Surrogate-model predictions

We ran surrogate DFT-HSE06 on Cd on Ga's site next to Y on Ga's site in wurtzite GaN [P63mc] and found that its association energy for neutral pair from neutral constituents (positive if bound) is 0.04 eV.
We ran surrogate DFT-HSE06 on the Nb(Hf)–Fe(i) pair in m-HfO2 and found that its association energy for Nb(Hf) (q = -1) + Fe(i) (q = 0) → (Nb(Hf)–Fe(i)) (q = -1) (positive if bound) is 0.39 eV.
When the C(N)–Cr(i) pair in wurtzite AlN [P63mc] is calculated with ML-predicted DFT-HSE06, the association energy for C(N) (q = -1) + Cr(i) (q = +1) → (C(N)–Cr(i)) (q = 0) (positive if bound) is 1.29 eV.
When the Fe(Al)–N(O) pair in alpha-Al2O3 [R-3c] is calculated with ML-estimated DFT-HSE06, the association energy for n-type limit, EF = Ec (positive if bound) is -1.04 eV.